According to ML-r2SCAN+rVV10, GeInS₃ (space group C2/m) has an electron effective mass of 0.39 m0.

At the ML-r2SCAN with HSE06 band edges level, Te at the Sc position in ordered Sc₂Se₀.₅S₂.₅ (space group C2/m) (in the growth limit that most favours this defect) (remark: further charges may be stable) shows a midgap formation energy of 1.11 eV.

At the ML-DFT (r2SCAN) level, Li₂O₃Sb (space group P3m1) (remark: without LO-TO splitting) shows a highest Γ-point phonon frequency of 699 cm⁻¹.

At the ML-DFT (r2SCAN) level, amorphous SiO2/HfO2 with an oxide layer of 75% Al and 25% Ag (remark: a learned potential made the glass; this method failed a lab check; the HfO2 is largely crystalline) shows a ΔVt of -0.351 V.

At the ML-r2SCAN+rVV10 level, MnNp₂Rb₂S₆ (space group C2/m) shows an electron effective mass of 8.5 m0.

At the ML-DFT (r2SCAN) level, the Cu_In + In_Cu antisite pair in Cr₄CuInS₈ (space group F4̄3m) (charge: 0) shows a ΔE for site exchange of a nearby atom pair of 0.80 eV.

At the ML-r2SCAN+rVV10 level, S₄SnTe (space group C2/m) shows a formation enthalpy of -0.22 eV atom⁻¹.

At the ML-hybrid DFT (HSE06) level, Sm on Zn's site in ZnO (space group F-43m) (remark: further charges may be stable; 4f levels left out) shows a (0/+1) defect level above the top of the valence band of 2.38 eV.

At the ML-DFT (r2SCAN) level, Ge₁₂Nd₁₀Sc₆SiTh₆ (space group P1) (remark: 4f levels left out) shows an estimated Eg of 0.00 eV.

According to ML-r2SCAN+rVV10, AtBr₂Ti₂ (space group C2/m) has an electron effective mass of 3.5 m0.

At the ML-hybrid DFT (HSE06) level, Sr3Ca3LaZr2In3Te12 (space group Cm) shows an estimated Eg of 0.31 eV.

According to ML-r2SCAN+rVV10, bilayer CuBr(OH) (remark: this method failed a lab check) has an interlayer separation energy of 0.389 J/m^2.